Formula  Symmetry  Method  R2SCAN gap with the coupling [eV]
CsK3Fr2As2  P3m1  ML-r2SCAN + SOC  0.30
Cu3TaTe2Se2  Cmm2, orthorhombic  ML-r2SCAN + SOC  1.28